Machine-learning estimates, not calculations

Calculations on a nearest-neighbor pair of a Cr interstitial and a vacant O site in α-quartz SiO2 with estimated HSE06 yield a Fermi-level-dependent binding energy at the valence band's top of -2.39 eV.
With surrogate HSE06, we obtain for the Ta_Ge-O_i complex in quartz-type GeO2 a binding energy (attraction positive) for Ta_Ge(+1) + O_i(0) → Ta_Ge–O_i(+1) of 0.5 eV.
With ML-estimated HSE06, we obtain for Ag substituting for Be as a nearest neighbour of one I atom in place of a host O atom in wurtzite BeO a pair binding energy (Ag_Be(+1) + I_O(+1) → Ag_Be–I_O(+2)) of 1.73 eV.
With ML-HSE06, we obtain for a Cr interstitial beside a Zr_Si substitution in c-Si a binding energy for Zr_Si(0) + Cr_i(+1) → Zr_Si–Cr_i(+1) of 0.32 eV.
Calculations on a complex of Li in place of one Ga atom and P at a Ga site in monoclinic Ga2O3 with ML-HSE06 yield a binding energy evaluated at the host's own trapped hole's level of 0.01 eV.
Calculations on the nearest-neighbour pair of the Se vacancy and one Ni atom in an interstitial position in 2H-WSe2 with ML-estimated HSE06 yield a complex binding energy for total charge +1 of 0.69 eV.
Calculations on B on Sc's site next to a vacancy of O in bixbyite Sc2O3 with surrogate HSE06 yield a binding energy (positive if they attract) (B_Sc(0) + v_O(+2) → B_Sc–v_O(+2)) of 1.29 eV.
With estimated HSE06, we obtain for a complex of the B-on-Si substitution and an extra Fe atom between lattice sites at nearest-neighbour separation in 3C-SiC (F-43m) an association energy for B_Si(-1) + Fe_i(+2) → B_Si–Fe_i(+1) of 2.54 eV.